Machine-learning estimates, not calculations

{"compound": "I4/mmm In(110) on P4/mcc TaTe4(100)", "method": "ML-r²SCAN+rVV10", "work of separation [J/m²]": 0.72}
{"compound": "Ni3S2 (10-11) [R32] on top of NbAu2 (11-20) [P6/mmm]", "method": "ML-r²SCAN+rVV10", "work of separation [J/m²]": 2.4}